Surrogate-model predictions

Formula & Space group & System & Theory & Result \\
\hline
Nb & Im-3m & diffusing He interstitials, bcc & ML-estimated r2SCAN & migration barrier 0.11 eV \\
Y2O3 & Ia-3 & interstitially diffusing P in the +1 charge state, bixbyite & ML-predicted r2SCAN & rate-limiting migration barrier 1.59 eV \\
InP & F-43m & W migration by the interstitial mechanism, zinc-blende, charge +1 & ML-estimated HSE06 & energy barrier for diffusion (excluding formation) 1.26 eV \\
HfSiO4 & - & 0 state of interstitial Bi atoms, zircon-type & surrogate r2SCAN & migration energy 0.36 eV \\
SiC & - & H_C–V_C complex in charge state +1, 4H & ML-estimated HSE06 & migration barrier 2.76 eV \\
CdTe & - & +1 state of F_Te with a neighbouring V_Te, zinc-blende & estimated r2SCAN & migration barrier 1.64 eV \\
ZnS & F-43m & As migration by the interstitial mechanism, zinc-blende, charge +3 & estimated HSE06 & energy barrier for diffusion (excluding formation) 1.24 eV \\
ZnSe & F-43m & mobile interstitial Ti in the +1 charge state, zinc-blende & ML-r2SCAN & migration barrier 1.27 eV \\
SiO2 & P3221 & diffusing P interstitials [+5], α-quartz & ML-predicted HSE06 & diffusion barrier 1.94 eV \\
AlN & - & 0 state of C in interstitial configuration, wurtzite & surrogate r2SCAN & rate-limiting migration barrier 1.86 eV \\
HfO2 & P21/c & interstitial bismuth diffusion, monoclinic, charge +1 & ML-predicted r2SCAN & hopping barrier for long-range diffusion 2.07 eV \\
MgO & - & P interstitial in charge state +1, rock-salt & ML-HSE06 & migration barrier 1.35 eV \\